Rough figures, taken from calculations and perturbed at random

## monoclinic HfO2, Zr-Zr pair (Zr_{Hf}–Zr_{Hf})
approximate HSE06 results
binding energy of the complex (Fermi level at the host's own trapped hole's level, isolated defects minus complex): -0.2 eV

## α-quartz O2Si, C-Hf pair (C_{Si}–Hf_{Si})
approximate HSE06 results
remark: C_Si–Hf_Si(-2) can rearrange into a lower defect; C_Si–Hf_Si(-2) has rearranged away from the named sites; the host may rearrange around C_Si–Hf_Si(-2); C_Si–Hf_Si can rearrange into a lower defect; some electrons of C_Si(-2) may be the host's own; the host may rearrange around C_Si(-2)
binding energy of the complex (C_{Si}′′ + Hf_{Si}× → (C_{Si}–Hf_{Si})′′, isolated defects minus complex): 2.18 eV

## wurtzite GaN, C-Ga pair (C_{N}–Ga_{i})
approximate HSE06 results
binding energy of the complex (C_{N}′ + Ga_{i}••• → (C_{N}–Ga_{i})••, isolated defects minus complex): 2.35 eV

## beta-Ga2O3 (C2/m, No. 12), Cl-H pair (Cl_{O}–H_{i})
approximate HSE06 results
binding energy of the complex (E_F at the CBM, isolated defects minus complex): -0.11 eV

## h-BN (P63/mmc), Be on B's site next to N on B's site
approximate HSE06 results
binding energy of the complex (neutral defects, isolated defects minus complex): 2.5 eV